Estimates, from a fitted model

Columns: ML-estimated formation enthalpy [eV/atom]; ML-estimated bulk modulus [gigapascals]; ML-estimated Debye temperature [K]; ML-estimated highest phonon frequency [THz]
cesium zinc hydride (Cs3ZnH5), -0.32 10.8 170 36.5
aluminum gallium nitride (Al0.86Ga0.14N) (P63mc, #186), -1.52 204 870 24.0
Al-Zn-Co compound Al3Zn12Co2, -0.18 103 370 9.91
potassium hexachloroplumbate (K2PbCl6), -1.51 13.5 150 8.78
BaI2(H2O)2, -1.40 19.6 170 75.7
AlSBr7, -0.62 8.1 120 14.1
scandium iron silicide (ScFeSi) (P-62m, #189), -0.68 131 490 11.7
beryllium telluride (BeTe2), -0.31 46.9 260 12.8
Lu-Mg compound Lu5Mg3, -0.10 47.9 200 6.14
Sn-Mo compound Sn7Mo3, -0.04 108 270 7.13
Br3Sc, -1.99 15.5 170 8.47
manganese ruthenium oxide (MnRu2O6), -1.33 238 550 21.9
Sr-In compound Sr8In7 (P213, #198), -0.46 28.7 180 4.23
rubidium europium mercury fluoride (Rb5Eu3Hg2F18), -3.22 40.9 210 14.3
F4Zn, -1.47 31.5 320 20.1
boron selenide (B2Se3), -0.23 18.3 200 27.1
lutetium carbide (Lu6C5), -0.59 123 320 19.5
Ag2MnTe3, -0.24 36.2 140 5.43
niobium antimonide (Nb2Sb), -0.33 147 300 7.62
ZnH6SO7 (Pbca, #61), -1.32 34.0 380 109
Ti-In compound TiIn2, -0.23 82 280 6.65
sodium lead vanadium oxide (NaPb4V3O12), -1.98 50.0 260 27.5
Sc(HO)3, -2.08 52 520 116
Cd2H3Cl3, -0.67 15.1 160 63.5
Na3TeNO3, -1.27 35.7 310 28.8
TbH14Br3S7, -0.50 12.1 190 76.7
Sr2PHO5, -2.89 72 410 69.2
ErIS, -2.04 25.0 170 8.90
Be4H4, 0.04 41.2 880 49.8
As4Ag12S13, -0.16 28.6 140 11.0
sodium strontium chloride (Na2SrCl4), -2.43 25.3 260 6.94
Mn3FeGe3O10, -1.96 130 460 24.2